Source of all values: a machine-learned model estimating the named method's output, not calculations or measurements. Some random noise has been added.

If you need the bulk-to-interface segregation energy for interstitial F placed at the RuO₂ (rutile type)-on-SiGe(110) interface (remark: an idealized interface), ML-predicted r²SCAN gives -2.0 eV.
In this work, the binding energy Eb for neutral pair from neutral constituents (positive means attraction) for a vacancy of O next to Li on Be's site in wurtzite BeO (P63mc) at the ML-predicted HSE06 level is 5.4 eV.
Note that the ML-predicted r2SCAN+rVV10 separation energy per unit area (after relaxation, impurity kept on the side that minimizes the energy) for the La(111)/W-terminated WC(0001) junction incorporating Zr at 1.43 monolayer coverage (remark: this method has passed no lab check, and failed one on pairs that react) is 2.08 J/m2.
Estimated interface segregation energy (referenced to the dopant inside the semiconductor, negative if the best interface site attracts it) for Pd (fcc) on Si(111) with an extra Sc atom between lattice sites at the interface (remark: an idealized interface) (ML-predicted r²SCAN): -2.5 eV.
In ML-predicted r²SCAN, the dopant segregation energy (positive if the dopant prefers the semiconductor interior to every interface site) associated with Bi on the Si sublattice at the Si(111) face beneath a layer of VGe₂ (CrSi2 type) (remark: an idealized interface) is -1.2 eV.
